Estimated by a model fitted to DFT

| Compound | System | Method | Result |
|---|---|---|---|
| wurtzite GaN | interstitial O paired with one Li atom in an interstitial position at nearest-neighbour distance | surrogate HSE06 | energy gain upon Li_i(+1) + O_i(-2) → Li_i–O_i(-1) 1.5 eV |
| c-In2O3 | S on O's site next to interstitial F | ML-predicted HSE06 | binding energy in the neutral charge state 0.91 eV |